Estimates, from a fitted model

For each compound: ML-estimated polycrystalline Young's modulus [GPa]; ML-estimated formation enthalpy [eV/atom]; ML-estimated θ_D [kelvin]
C3 Hf2 N2 O3 = 93 -1.6 324
Er₀.₆₆₇Nd₀.₀₆₆₇Yb₀.₆₀₀₃Lu₀.₆₆₇Si₂O₇ = 190 -3.5 475
Pd3H7S9O (space group P21/c) = 26.8 -0.26 233
S0.89Lu0.11 = 24.8 -0.63 197
SnSiMo = 279 -0.23 491
Zr2Sm2S7 = 100 -2.1 314
Sb₂Te₂.₃S₀.₇ = 46.2 -0.17 173
Ni₀.₄₈Pt₀.₅₂ = 227 -0.10 315
In₁.₉₇Sn₀.₀₃O₃ = 172 -1.9 420
N₀.₀₅Pt₀.₉₅ = 157 0.10 223
C2 Sc1 = 149 -0.29 536
C2 Mn3 = 309 -0.11 602
Ba3Zr2Te7 = 49.7 -1.5 178
B2 Pd1 = 220 -0.13 489
Nb0.09Ti0.91FeSb = 155 -0.46 353
Hf2 O15 Re1 Sm5 = 182 -3.4 402